Rough figures, taken from calculations and perturbed at random

Q: What does approximate HSE06 give for the O_C-P_Si complex in 4H-SiC (P63mc)?
A: The binding energy (positive if they attract) (O_C(0) + P_Si(+1) → O_C–P_Si(+1)) is 1.83 eV.

Task: estimate the approximate HSE06 result for yttrium in place of one hafnium atom paired with a hydrogen interstitial in HfO2 (Pca21).
Answer: binding energy for Y_Hf(-1) + H_i(-1) → Y_Hf–H_i(-2) 0.23 eV